# Estimates from a network trained on simulations (not simulated directly)

With ML-r2SCAN+U, we obtain for Ag3Ni2F7 (I4/mmm) a second-order elastic constant C12 of 68 GPa.

With ML-DFT-r2SCAN, we obtain for LuMo6Se8 (R-3) a second-order elastic constant C12 of 48 GPa.

With ML-DFT-r2SCAN, we obtain for Zr3BiAu2Al3 (P-62m) a second-order elastic constant C12 of 91 GPa.

Calculations on Tl6S13 (C2/m) with ML-r2SCAN+U yield a second-order elastic constant C12 of 18 GPa.

Calculations on YbAu3Sc2 (Imma) with ML-DFT-r2SCAN yield a second-order elastic constant C12 of 77 GPa.

Calculations on TmCu3Pd4O12 (Im-3) with ML-r2SCAN+U yield a second-order elastic constant C12 of 169 GPa.

With ML-DFT-r2SCAN, we obtain for Hf2Mn3Ge (C2/m) a second-order elastic constant C12 of 44 GPa.

Calculations on ScPd2ZnSb (P4/nmm) with ML-DFT-r2SCAN yield a second-order elastic constant C12 of 88 GPa.

Calculations on SrLaMnIn10Hg (Pmmm) with ML-DFT-r2SCAN yield a second-order elastic constant C12 of 34 GPa.

With ML-r2SCAN+rVV10, we obtain for NS2 (P21) a second-order elastic constant C12 of 7 GPa.

With ML-DFT-r2SCAN, we obtain for NbCuZnV (Pmmm) a second-order elastic constant C12 of 134 GPa.

Calculations on PtCu4Zn4 (I4/mmm) with ML-DFT-r2SCAN yield a second-order elastic constant C12 of 85 GPa.

With ML-DFT-r2SCAN, we obtain for Si5ZnGa2 (I4/mmm) a second-order elastic constant C12 of 61 GPa.

Calculations on Si6H12N2O2S (P-1) with ML-r2SCAN+rVV10 yield a second-order elastic constant C12 of 8 GPa.

Calculations on EuClF (europium(II) chloride fluoride) (I-43m) with ML-DFT-r2SCAN yield a second-order elastic constant C12 of 39 GPa.

With ML-DFT-r2SCAN, we obtain for Mg2YBa8 (P4/mmm) a second-order elastic constant C12 of 6 GPa.